Compound; Space group; Method; Conduction-band density-of-states effective mass [m0]
C8H10N2F2; P21; ML-r2SCAN+rVV10; 6
BaLi2HfSbF11; P-31m, #162; ML-r2SCAN; 4
CsBaH8WO8; P2_1, #4; ML-r2SCAN; 9
C32H28N2O6Te2; P-1; ML-r2SCAN+rVV10; 6
Tc2AtF5; Amm2, #38; ML-r2SCAN+rVV10; 9
Cs2Al2Sb2O7; P2/m, #10; ML-r2SCAN; 1.3
SrPtH2Cl8; P-1, #2; ML-r2SCAN+rVV10; 4
Ba3Sr10TiMo3O24; R3m, #160; ML-r2SCAN; 8